Within ML-r²SCANh, AlHf2TaO8 (Pc) is found to have a ΔE_f of -3.50 eV/atom.
Within ML-r²SCAN with HSE06 band edges, a P substitutional on Sb (PSb) in double perovskite Ca2ScSbO6 (remark: further charges may be stable) is found to have a (1+/0) level relative to the valence band maximum of 1.09 eV.
Within ML-DFT-r2SCAN, the ScZr3N5 (111) surface (Cmcm) is found to have an E_surf of 1.69 J/m².
Within ML-DFT-r2SCAN, NaAgAs2Se4 (Fmm2) is found to have an estimated E_gap of 0.46 eV.
GaV in contact with amorphous HfO2 was studied in ML-DFT-r2SCAN (remark: a learned potential made the glass; this method failed a lab check), where its metal gate effective work function equals 3.97 eV.
Within ML-DFT-r2SCAN, glassy 77.5SiO2-15.6Al2O3-6.9SrO (mol%) (remark: a learned potential made the glass) is found to have a formation energy per atom of -3.00 eV/atom.
Within ML-DFT-r2SCAN, C/Se site exchange in Hf3CSe3 (P21/m) (charge: 0) is found to have a formation energy of a close antisite pair of 3.53 eV.
BiGaO3/KNbO3 on Sr0.5Pb0.5TiO3(001) was studied in an ML model of a dielectric-dependent hybrid + SOC (remark: this method failed a lab check), where its conduction-band offset (KNbO3 minus BiGaO3) equals -0.99 eV.
Within ML-r²SCAN+rVV10, amorphous Hf45Al29Sc26 oxide (remark: a learned potential made the glass) is found to have a density (d) of 6.60 g/cm^3.
Within ML-DFT-r2SCAN, Fe3CoNi6 (P21/m) is found to have a plasma frequency of 5.82 eV.
Within ML-DFT-r2SCAN, CsSrPO4 (P63) is found to have a low-frequency dielectric constant of 8.1.
Within ML-DFT-r2SCAN, SrZnPH (P4/nmm) (T = 300 K) is found to have an isotopically pure κ_ph of 6.1 W m-1 K-1.